Output of a DFT surrogate for real and hypothetical materials (not first-principles results).

Calculations on glassy zirconium aluminum lanthanum phosphorus oxide (Zr0.51Al0.33La0.09P0.07O1.825) with ML-r2SCAN+rVV10 (remark: a learned potential made the glass) yield a modulus of elasticity of 124 GPa. Calculations on glassy zinc aluminum gallium oxide (Zn0.64Al0.21Ga0.15O1.18) with ML-r2SCAN+rVV10 (remark: a learned potential made the glass) yield a modulus of elasticity of 98 GPa. With ML-r2SCAN+rVV10, we obtain for glassy tin gallium zinc aluminum oxide (Sn0.64Ga0.23Zn0.08Al0.05O1.78) (remark: a learned potential made the glass) a modulus of elasticity of 129 GPa. With ML-r2SCAN+rVV10, we obtain for amorphous Hf38Sn31Fe31 oxide (remark: a learned potential made the glass) a modulus of elasticity of 126 GPa.